Machine-learning estimates, not calculations

Cmcm TiSi2(010) on I41/a CaMoO4(001) | surrogate r2SCAN+rVV10 (remark: this method failed a lab check: work of separation) | work of separation 1.84 J/m^2
NdHg(100) on a V3Sb(100) substrate | surrogate r2SCAN+rVV10 | work of separation 2.86 J/m^2
Ti2AlN(0001) on a SrGa2Te4(010) substrate | surrogate r2SCAN+rVV10 (remark: this method failed a lab check: work of separation) | work of separation 1.83 J/m^2
Cd(10-11) on a WB2(0001) substrate | surrogate r2SCAN+rVV10 | work of separation 3.03 J/m^2
I-42m Cu2CdGeTe4(001) on Fm-3m Na2Te(111) | surrogate r2SCAN+rVV10 | work of separation 0.42 J/m^2
Rh2P(100) on a La2O2S(01-11) substrate | surrogate r2SCAN+rVV10 (remark: this method failed a lab check: work of separation) | work of separation 1.79 J/m^2
Ti2AlC(0001) on a Ti(10-11) substrate | surrogate r2SCAN+rVV10 | work of separation 4.34 J/m^2
Sn(100) on an YSb(100) substrate | surrogate r2SCAN+rVV10 | work of separation 0.84 J/m^2
Hf2Te(001) on a WSi2(001) substrate | surrogate r2SCAN+rVV10 | work of separation 1.81 J/m^2
YZn(110) on a Ca2AsI(10-14) substrate | surrogate r2SCAN+rVV10 (remark: this method failed a lab check: work of separation) | work of separation 0.86 J/m^2
IrO2(110) on a Ca2SnO4(101) substrate | surrogate r2SCAN+rVV10 (remark: this method failed a lab check: work of separation) | work of separation 1.47 J/m^2
Cs2Se3(110) on a Nd2O2Se(0001) substrate | surrogate r2SCAN+rVV10 | work of separation 0.49 J/m^2
ThRh3(110) on a tetragonal BaTiO3(100) substrate | surrogate r2SCAN+rVV10 (remark: this method failed a lab check: work of separation) | work of separation 2.47 J/m^2
P31c Si3N4(10-10) on Pm-3m SrMnO3(110) | surrogate r2SCAN+rVV10 | work of separation 3.15 J/m^2
YbHg(110) on a TiAlN2(001) [rock salt (100)] substrate | surrogate r2SCAN+rVV10 | work of separation 1.72 J/m^2
Cmcm TaB(001) on Pmmn TaNi3(010) | surrogate r2SCAN+rVV10 | work of separation 5.4 J/m^2
Pnma HfSi(210) on Fm-3m Ni(100) | surrogate r2SCAN+rVV10 | work of separation 4.01 J/m^2
fcc Co(110) on a Pd3S(111) substrate | surrogate r2SCAN+rVV10 | work of separation 3.23 J/m^2
Zr2N2S(0001) on a cubic CdSe(110) substrate | surrogate r2SCAN+rVV10 | work of separation 0.43 J/m^2
Ti2O(10-10) on a bcc W(110) substrate | surrogate r2SCAN+rVV10 | work of separation 5.32 J/m^2
Y2C(0001) on a GeSe(100) substrate | surrogate r2SCAN+rVV10 (remark: this method failed a lab check: work of separation) | work of separation 2.12 J/m^2
Ca(001) bonded to Si2N2O(110) | surrogate r2SCAN+rVV10 (remark: this method failed its lab check) | work of separation 2.36 J/m^2
Sr4P2O(001) on a SrSe(100) substrate | surrogate r2SCAN+rVV10 | work of separation 0.61 J/m^2
Ru2Si(010) on an AlGaN2(100) [wurtzite (11-20)] substrate | surrogate r2SCAN+rVV10 (remark: this method failed a lab check: work of separation) | work of separation 2.57 J/m^2
R-3m NaHF2(11-20) on R-3c RhF3(01-12) | surrogate r2SCAN+rVV10 | work of separation 1.52 J/m^2
P-62m Pd2Si(0001) on P63mc GaN(0001)A | surrogate r2SCAN+rVV10 (remark: this method failed a lab check: work of separation) | work of separation 2.88 J/m^2
IrO2(110) on an YSb(100) substrate | surrogate r2SCAN+rVV10 | work of separation 2.48 J/m^2
GaSb(110) on a Ba2ZnN2(110) substrate | surrogate r2SCAN+rVV10 | work of separation 0.98 J/m^2
Pmn21 WTe2(001) on I4/mmm Pr2O2Te(101) | surrogate r2SCAN+rVV10 (remark: this method failed a lab check: work of separation) | work of separation 0.38 J/m^2
Cu2SiSe3(010) on a KLaO2(0001) substrate | surrogate r2SCAN+rVV10 | work of separation 0.32 J/m^2
Pnma SrRuO3(010) on Pm-3m TlBr(100) | surrogate r2SCAN+rVV10 (remark: this method failed a lab check: work of separation) | work of separation 0.76 J/m^2
P63/mmc Zr2InN(0001) on I4/mcm Zr2Si(101) | surrogate r2SCAN+rVV10 | work of separation 3.13 J/m^2